Estimates, from a fitted model

Columns: ML-estimated average atomic volume [Å³]; ML-estimated formation enthalpy [eV/atom]; ML-estimated thermal conductivity k [W m⁻¹ K⁻¹]; ML-estimated Debye temperature θ_D [kelvins]
SrNiBP2H3O10 9.97, -2.24, 2.31, 540
GdAgP2 19.25, -0.84, 12.6, 310
Cs2AgBi0.59Sb0.41Br6 36.0, -1.24, 0.333, 140
Eu2Ge5N8 13.44, -0.57, 10.2, 460
Sm0.2Gd0.8ZrF7 15.56, -4.15, 2.17, 320
RbP [P212121] 31.5, -0.50, 1.11, 190
SrLiSi3N3O3 11.59, -2.23, 2.92, 600
K2RuF4O2 15.90, -2.07, 1.16, 230
YCoAsO 15.54, -1.93, 6.9, 360
Ti4SbH9N4 9.53, -0.58, 6.6, 470
RbCaB5H16O17 9.43, -1.74, 1.42, 380
Rb2TeCr3O12 16.70, -1.77, 2.01, 250
GdCo6 13.75, -0.12, 23.2, 350
CsLiSi2O5 14.83, -2.92, 1.64, 400
Ag2O0.95S0.05 17.19, -0.18, 1.61, 140
Pb7I2F12 19.21, -2.10, 0.67, 160